MgGeN2 [R-3m], O on N's site
functional: ML-r²SCAN with HSE06 band edges
remark: further charges may be stable
(+1/0) thermodynamic transition level above the valence band edge: 3.66 eV

CdZn4O5 [I-4m2], interstitial Cd
functional: ML-r²SCAN with HSE06 band edges
remark: further charges may be stable
(+1/0) thermodynamic transition level above the valence band edge: 1.86 eV

ordered Ga0.75In0.25N [Pm, monoclinic], N antisite on the Ga site
functional: ML-r²SCAN with HSE06 band edges
remark: further charges may be stable
(+1/0) thermodynamic transition level above the valence band edge: 1.54 eV

MoTe2 [R3m], Mo on Te's site
functional: ML-r²SCAN+rVV10 with HSE06 band edges
remark: further charges may be stable
(+1/0) thermodynamic transition level above the valence band edge: 0.36 eV

As2Hf2IrRh [Pm, monoclinic], H interstitial
functional: ML-hybrid DFT (HSE06)
remark: further charges may be stable
(+1/0) thermodynamic transition level above the valence band edge: 0.51 eV

Se4SrY2 [Fd-3m, cubic], vacancy on the Se sublattice
functional: ML-hybrid DFT (HSE06)
remark: further charges may be stable
(+1/0) thermodynamic transition level above the valence band edge: 2.43 eV

NbO6Rb7 [R3, rhombohedral], Ba at the Rb position
functional: ML-DD-RSH-CAM
remark: further charges may be stable
(+1/0) thermodynamic transition level above the valence band edge: 4.81 eV

BaAgP [P-62m], O on P's site
functional: ML-hybrid DFT (HSE06)
remark: further charges may be stable
(+1/0) thermodynamic transition level above the valence band edge: 0.26 eV